{"compound": "Ca6HfS8(1 0 0) surface", "space_group": "Fm-3m", "method": "ML-r²SCAN", "ionization energy [eV]": 5.3}
{"compound": "YSbS3(0 0 1) surface", "space_group": "Pnma", "method": "ML-r²SCAN", "ionization energy [eV]": 6.1}
{"compound": "CoMnB2O5", "space_group": "P-1", "system": "(001) surface", "method": "ML-r²SCAN", "ionization energy [eV]": 4.8}
{"compound": "K3TaPo4(1 0 0) surface", "space_group": "I-43m", "method": "ML-r2SCAN+rVV10", "ionization energy [eV]": 5.0}
{"compound": "NaSr4LaIr2O12", "space_group": "R-3m", "system": "(01-12) surface", "method": "ML-r²SCAN", "ionization energy [eV]": 3.7}
{"compound": "Ni3As2O8(1 1 1) surface", "space_group": "P4332", "method": "ML-r²SCAN", "ionization energy [eV]": 5.9}
{"compound": "TlSn2Cl5(1 0 2) surface", "space_group": "I4/mcm", "method": "ML-r²SCAN", "ionization energy [eV]": 6.7}
{"compound": "GePN3", "space_group": "P21", "system": "(20-1) surface", "method": "ML-r²SCAN", "ionization energy [eV]": 6.8}
{"compound": "Al4Si3O12", "space_group": "C2/m", "system": "(110) surface", "method": "ML-r²SCAN", "ionization energy [eV]": 7.6}
{"compound": "La3InSe6(1 1 0) surface", "space_group": "Cmc21", "method": "ML-r²SCAN", "ionization energy [eV]": 5.2}
{"compound": "Rb2AsTe2(0 1 0) surface", "space_group": "P212121", "method": "ML-r2SCAN+rVV10", "ionization energy [eV]": 3.8}
{"compound": "KLi3B4O8(0001) surface", "space_group": "R-3", "method": "ML-r²SCAN", "ionization energy [eV]": 4.9}
{"compound": "La2ZrS5(2 1 0) surface", "space_group": "Pnma", "method": "ML-r²SCAN", "ionization energy [eV]": 5.6}
{"compound": "CaZnSiO4(0 4 1) surface", "space_group": "Cmcm", "method": "ML-r²SCAN", "ionization energy [eV]": 5.6}
{"compound": "InAl2N3", "space_group": "Cmc21", "system": "(100) surface", "method": "ML-r²SCAN", "ionization energy [eV]": 5.7}
{"compound": "SrPbSi2O6(0 1 0) surface", "space_group": "Cmcm", "method": "ML-r²SCAN", "ionization energy [eV]": 5.0}